Estimates only: a machine-learned model predicted what each named method would give, and no value below is a calculation or measurement. Some random noise has been added.

Note on a vacancy with two B on neighbouring lattice sites in Si with the Co interstitial attached: interstitial detachment energy (cost of moving the added interstitial far from the cluster, all species neutral) with ML-estimated HSE06 is 3.4 eV.
Note on Sc occupying one Si site paired with a single Ca atom replacing Ge at nearest-neighbour distance in SiGe, ordered as zinc blende (the real alloy is random): pair stabilization energy (energy saved by combining two neutral defects into a neutral complex) with ML-estimated HSE06 is 2.3 eV.
Result for the Y-on-Si substitution next to a vacant lattice site in silicon (remark: all defects neutral), ML-estimated HSE06 level, pair binding energy: about 3.3 eV.
The value we adopt for the ML-estimated HSE06 pair binding energy (neutral charge states, negative if unbound) of an interstitial Pd atom paired with Ag occupying one Si site at nearest-neighbour distance in SiGe (F-43m) is 1.5 eV.
For the Cl-on-Ge substitution in the first coordination shell of Sr on a host lattice site in germanium, the ML-estimated HSE06 binding energy (neutral pair relative to its separate neutral parts, positive if bound) is 3.2 eV.
The ML-estimated HSE06 trapping energy (energy released when the neutral cluster binds one more neutral interstitial) for a vacancy with two Si on neighbouring lattice sites in germanium after capturing an interstitial Zr atom is about 3.2 eV.
